Estimated by a model fitted to DFT

Compound, Space group, Case, Functional, Remark, Result
monoclinic HfO2, -, "complex of Lu substituting for Hf and an extra, interstitial O atom", surrogate HSE06, -, complex binding energy for total charge -1 0.3 eV
4H-SiC, P63mc, P_C-V_C complex, estimated HSE06, shallow levels aren't counted, transition level below conduction band (+1/0) 1.08 eV
wurtzite GaN, P63mc, "yttrium on the gallium site next to an extra, interstitial nickel atom", estimated HSE06, -, defect-pair binding energy for Y_Ga(0) + Ni_i(+2) → Y_Ga–Ni_i(+2) 0.21 eV
theta-Al2O3, -, Y on the Al sublattice and the Si-on-Al substitution on neighbouring sites, ML-predicted HSE06, -, defect-pair binding energy for Si_Al(+1) + Y_Al(0) → Si_Al–Y_Al(+1) 0.14 eV
α-quartz SiO2, -, +3 state of the Fe interstitial, ML-HSE06, -, diffusion barrier 0.23 eV
wurtzite AlN, P63mc, 1NN complex of a vacancy left by a missing N atom with one Te atom in place of a host N atom, ML-estimated HSE06, -, binding energy of the -2 complex 2.52 eV
HfZrO4, Pc, "Cd replacing a Hf atom paired with substitutional Mg on the Zr sublattice, an ordered alloy", estimated HSE06, -, binding energy (positive if they attract) (Cd_Hf(0) + Mg_Zr(+1) → Cd_Hf–Mg_Zr(+1)) 1.04 eV
silicon, -, Cr interstitial as a nearest neighbour of Cr at an interstitial site, ML-predicted HSE06, -, equilibrium binding energy at mid-gap 0.26 eV